According to ML-r2SCAN, Ni4AuGa5 (P4/mmm) has an ε_2^inter(0.5 eV) of 33.0.

According to ML-r2SCAN, ZrPtAu6 (C2/m) has an ε_2^inter(0.5 eV) of 59.

According to ML-r2SCAN, Y3Cu4S4I2 (I4/mmm) has an ε_2^inter(0.5 eV) of 6.6.

At the ML-r2SCAN level, SrMgZn2Ge2 (P2/m) shows an ε_2^inter(0.5 eV) of 7.2.

At the ML-r2SCAN+rVV10 level, Ba3SrCoNi3P2 (P4mm) shows an ε_2^inter(0.5 eV) of 38.8.

According to ML-r2SCAN, CuAu5Ga4 (P1) has an ε_2^inter(0.5 eV) of 119.

At the ML-r2SCAN level, SrYZn2 (P4/mmm) shows an ε_2^inter(0.5 eV) of 53.

According to ML-r2SCAN, La3InSi3Ni5 (P42/mnm) has an ε_2^inter(0.5 eV) of 67.

At the ML-r2SCAN level, MgPdNi14 (P4/mmm) shows an ε_2^inter(0.5 eV) of 90.

According to ML-r2SCAN, La2Sc15AlZnRh12 (Pmn21) has an ε_2^inter(0.5 eV) of 83.

According to ML-r2SCAN, YGa3CuRh (R-3m) has an ε_2^inter(0.5 eV) of 64.

According to ML-r2SCAN, Mn3Ir (P63/mmc) has an ε_2^inter(0.5 eV) of 47.